Learned estimates of DFT results for known or invented materials

Calculations on Al0.875Ga0.125Sb/GaSb on GaSb(001) with ML-HSE06 with spin–orbit coupling (remark: this method failed a lab check) yield a valence-band offset (Al0.875Ga0.125Sb minus GaSb) of -0.39 eV.
Calculations on interstitial Ga in SrGa2Te4 (P21/c) with ML-DD-RSH-CAM (remark: further charges may be stable) yield an acceptor level (0/−) above Ev of 1.54 eV.
With ML-HSE06 hybrid DFT, we obtain for V_{Si} in KCa2Si3O8(OH) (P-1) (remark: further charges may be stable) a donor level (+/0) above Ev of 1.72 eV.
Calculations on ScF3 (P-1) with ML-r2SCAN meta-GGA yield a formation enthalpy of -3.92 eV/atom.